formula; symmetry; system; theory; heat capacity weighted anharmonic linewidth percent of frequency
Ge₃CdTe₄; Pmn2₁; at 300 K; ML-r²SCAN+rVV10; 3.11
TmLuCl₆; R3̄; at 300 K; ML-r²SCAN+rVV10; 4.06
Sr₃Al₂WO₉; P4/nbm; at 300 K; ML-r²SCAN; 1.79
Be₂ZrGeN₄; I4̄2m; at 300 K; ML-r²SCAN; 0.87
Cd3MgUS6; R-3c; at 300 K; ML-r²SCAN+rVV10; 4.07
HfSiO₃; R3̄; at 300 K; ML-r²SCAN+rVV10; 1.92
Ag2GeTe3; Cmc21; at 300 K; ML-r²SCAN+rVV10; 6.87
KHC₃I₂; P2₁/c; at 300 K; ML-r²SCAN; 5.55